Surrogate-model predictions

* orthorhombic perovskite-type YAlO$_3$(100)–Sn(100) interface: ML-r2SCAN+rVV10 (remark: this method failed a lab check: a work of adhesion's change between two substrates) work of interfacial separation per unit area 0.74 J/m2
* LiPb(01-12) [R-3m] with a LaCu$_2$(0001) [P6/mmm] overlayer: ML-r2SCAN+rVV10 interface separation energy 1.59 J/m2
* MoO$_2$(010) [P2$_1$/c] with a FePt(101) [P4/mmm] overlayer: ML-r2SCAN+rVV10 interface separation energy 1.47 J/m2
* Pm-3n Nb3Pt(110) on P63/mmc Mo2GaC(0001): ML-r2SCAN+rVV10 interface separation energy 4.98 J/m2
* Tc(0001) [P6$_3$/mmc] with a ThSe(100) [Fm-3m] overlayer: ML-r2SCAN+rVV10 interface separation energy 2.65 J/m2
* TaRu(111) [P4/mmm] with a TaIrTe$_4$(001) [Pmn2$_1$] overlayer: ML-r2SCAN+rVV10 interface separation energy 1.82 J/m2
* Ba$_4$As$_2$O(001) [I4/mmm] with a Ti$_6$Ge$_5$(010) [Ibam] overlayer: ML-r2SCAN+rVV10 (remark: this method failed a lab check: work of separation) interface separation energy 1.05 J/m2
* SrIn$_2$O$_4$(101) [Pnma] with a Mo$_2$N(101) [I4$_1$/amd] overlayer: ML-r2SCAN+rVV10 (remark: this method failed a lab check: work of separation) interface separation energy 2.43 J/m2
* BaO$_2$(001) [I4/mmm] with a Ho$_2$O$_2$Se(0001) [P-3m1] overlayer: ML-r2SCAN+rVV10 interface separation energy 0.57 J/m2
* P-4m2 HgCdTe2(001) [zincblende (100)] on Pm-3m Mg3NF3(100): ML-r2SCAN+rVV10 interface separation energy 0.34 J/m2
* P6/mmm TaB2(10-12) on F-43m BP(100): ML-r2SCAN+rVV10 (remark: this method failed a lab check: work of separation) interface separation energy 3.56 J/m2
* WSe$_2$(0001) [P6$_3$/mmc] with a NbP(001) [I4$_1$md] overlayer: ML-r2SCAN+rVV10 (remark: this method failed a lab check: work of separation) interface separation energy 1.5 J/m2
* PbTiO$_3$(100) [P4mm] with a TiAl(001) [P4/mmm] overlayer: ML-r2SCAN+rVV10 (remark: this method failed a lab check: work of separation) interface separation energy 3.83 J/m2
* Y$_3$Ge$_5$(011) [Fdd2] with a Fe(100) [Im-3m] overlayer: ML-r2SCAN+rVV10 interface separation energy 3.4 J/m2
* P63/mmc C(0001) on R32 Ni3S2(10-11): ML-r2SCAN+rVV10 interface separation energy 0.39 J/m2
* TiTc(100) [Pm-3m] with a Ti(0001) [P6$_3$/mmc] overlayer: ML-r2SCAN+rVV10 interface separation energy 5.77 J/m2
* BaBiO$_3$(010) [C2/m] with a PtIn$_2$(110) [Fm-3m] overlayer: ML-r2SCAN+rVV10 (remark: this method failed a lab check: work of separation) interface separation energy 1.68 J/m2
* HoTl(110) [Pm-3m] with a Sb$_2$Te(0001) [P-3m1] overlayer: ML-r2SCAN+rVV10 interface separation energy 1.3 J/m2
* GaN(100) [F-43m] with a ThGe(100) [Fm-3m] overlayer: ML-r2SCAN+rVV10 (remark: this method failed a lab check: work of separation) interface separation energy 3.69 J/m2
* V$_3$B$_4$(112) [Immm] with a ZrTe(10-10) [P-6m2] overlayer: ML-r2SCAN+rVV10 interface separation energy 1.09 J/m2
* Ti$_6$O(0001) [P-31c] with a VN(100) [Fm-3m] overlayer: ML-r2SCAN+rVV10 interface separation energy 4.18 J/m2
* AlAsO$_4$(0001) [P3$_1$21] with a Ta$_5$N$_6$(0001) [P6$_3$/mcm] overlayer: ML-r2SCAN+rVV10 (remark: this method failed a lab check: work of separation) interface separation energy 4.2 J/m2
* Pm-3m Ba3SnO(111) on Pnma NiGe(101): ML-r2SCAN+rVV10 interface separation energy 2 J/m2
* FeSn(20-21) [P6/mmm] with a Pd$_7$Se$_4$(100) [P2$_1$2$_1$2] overlayer: ML-r2SCAN+rVV10 interface separation energy 2.46 J/m2